Approximate values from a learned model for materials that may not exist (not calculations).

Compound & Space group & Functional & Remark & Result \\
\hline
a-Al2O3 covered by largely disordered Cu3Zn, interfacial oxygen 7 nm⁻² & - & ML-DFT-r2SCAN & a learned potential made the glass; this method failed a lab check & effective metal work function 5.6 eV \\
magnesium sulphide(100) & Fm-3m & ML-DFT-r2SCAN & - & ionisation energy 5.7 eV \\
amorphous Zr89La6Ta5 oxide & - & ML-r2SCAN+rVV10 & a learned potential made the glass & ρ 5.7 g/cm^3 \\
TiTe2(0001) on La2O2S(0001) & - & ML-r2SCAN+rVV10 with HSE06 band edges & this method failed a lab check & φBn 3.3 eV \\
Mg1 Pd1(110) & Cmcm & ML-r2SCAN+rVV10 & - & vacuum work function 3.8 eV \\
Co1 H4 Na1 & Imma & ML-DFT-PBEsol & - & electron-phonon resistivity at 300 K 16 uOhm cm \\
In0.5Al0.1875Ga0.3125As/GaAsSb (Sb content 75%) heterojunction on InAs0.0625P0.9375(001) & - & ML-HSE06 + SOC & this method failed a lab check & Ev(In0.5Al0.1875Ga0.3125As) - Ev(GaAs0.25Sb0.75) -0.7 eV \\
MnI2 homobilayer & - & ML-r2SCAN+rVV10 & this method failed a lab check & separation work 0.20 J m⁻² \\